Rough figures, taken from calculations and perturbed at random

1. monoclinic HfO2, nearest-neighbour pair of the F interstitial and one Nb atom in place of a host Hf atom: approximate HSE06 (remark: Nb_Hf–F_i can rearrange into a lower defect; the host may rearrange around F_i(0); F_i can rearrange into a lower defect) binding energy (positive if they attract) (between neutral defects) 2.93 eV
2. 4H-SiC, nearest-neighbor pair of O at a C site and Mg substituting for Si: approximate HSE06 pair binding energy for a Fermi level at the valence band's top 2.01 eV
3. monoclinic ZrO2, nearest-neighbour configuration of the Ta-on-Zr substitution and the Ga-on-Zr substitution: approximate HSE06 binding energy (positive if they attract) (Ga_Zr(0) + Ta_Zr(+1) → Ga_Zr–Ta_Zr(+1)) 0.39 eV